Approximate values from a learned model for possibly hypothetical materials (not simulated directly)

| Crystal | Symmetry | Case | Theory | Remark | Result |
|---|---|---|---|---|---|
| strontium in copper at 850 K | - | - | ML-r2SCAN meta-GGA | - | free energy of solute segregation to grain boundaries -1.93 eV |
| SmPt6S10 | I-43m | - | ML-r2SCAN meta-GGA | - | bulk modulus K 108 GPa |
| GdSb(100)/MgAg(110), coincidence cell 2 | - | - | ML-r²SCAN+rVV10 | this method failed a lab check | ideal work of separation 1.21 J/m^2 |
| amorphous Si31.3Zn3.1O65.6 | - | - | ML-r²SCAN+rVV10 | a learned potential made the glass | ΔEf -2.88 eV per atom |
| GeP(20-1) surface | C2/m | from the bulk band edges | ML-r²SCAN+rVV10 | - | ionization potential 4.96 eV |
| Ge6B7As6N7 | P-6 | - | ML-r2SCAN meta-GGA | - | hole effective mass mp* 0.49 m_e |
| InGaS3 | Cmc21 | Si on Ga's site, in the growth that favours it most | ML-r²SCAN+rVV10 with HSE06 band edges | further charges may be stable | energy of defect formation with the Fermi level at the gap centre -0.09 eV |
| Ca13Hf12Al2O37 (calcium hafnium aluminum oxide) | P1 | (-122)-oriented surface | ML-r2SCAN meta-GGA | - | ionization potential 3.16 eV |
| clinopyroxene CaCoGe2O6 | - | missing O atom | ML-DD-RSH-CAM | further charges may be stable | transition level ε(0/1-) measured from the VBM 5.10 eV |
| Ag6NbS3 (silver niobium sulfide) | P2_1/m | - | ML-r2SCAN meta-GGA | - | ΔEf -0.29 eV per atom |
| amorphous Si35.9Ba4O28.9N31.3 | - | - | ML-r²SCAN+rVV10 | a learned potential made the glass | Young's modulus (Y) 131 GPa |
| interface of InP with Zn0.4375Cd0.5625S0.6875Te0.3125, coherently strained to (110)-oriented GaAs | - | - | ML-HSE06 with spin–orbit coupling | this method failed a lab check | ΔEc (second layer relative to the first layer) -0.02 eV |